material=KZnGaP2O8, property=ML-estimated Debye temperature, value=420 kelvin
material=Rb8GeS6, property=ML-estimated Debye temperature, value=170 kelvin